Estimates, from a fitted model

For each compound: ML-estimated elastic constant c12 [gigapascals]; ML-estimated highest zone-centre phonon frequency [cm⁻¹]; ML-estimated thermal conductivity [W m⁻¹ K⁻¹]
Bi2Zn [P4_12_12, No. 92] 28.7 150 12.7
LiMoO4Rb 21.5 930 1.69
Cr0.88Fe0.12 89 340 11.7
Fe3.3Si0.03Sn0.97 83 280 12.5
Cl6CoLi4 20.4 370 1.49
Br6K2S 12.9 320 0.71
EuHO2 58 1600 4.81
TiCl 28.1 330 4.07
Nb0.77Mo0.23 140 240 58
CLaNi2Si2 100 600 20.6
HoITe 11.8 170 1.52
Cl2CsRb 7.9 130 0.92
Ge3Li3N5 68 840 12.7
Br6Rb2Se 11.9 220 0.56
Cu1.92O0.78N0.294H0.006 87 850 3.08
LaNi 45.9 150 19.1
AlAsS4 1.39 480 2.80
ClLiO3 15.8 1000 1.71
Pd0.7Rh0.3 168 220 76
Fe2.925Ca0.081Mg0.069Al0.475Cr1.425Si3O12 115 980 2.99
Ag0.97Ga0.03 87 180 253
Fe2Mn3Mo3O12 92 780 2.63
Fe2.925Ca0.081Mg0.069Al1.9Si2.9Ge0.1O12 [Ia-3d, No. 230] 111 1000 4.27
Hf0.94La0.06O1.909 [Fm-3m] 133 740 4.36